ML-r2SCAN gives TlScW$_{2}$O$_{8}$ (thallium scandium tungsten oxide) (P2/c, monoclinic) an electronic permittivity by r2SCAN of 4.52.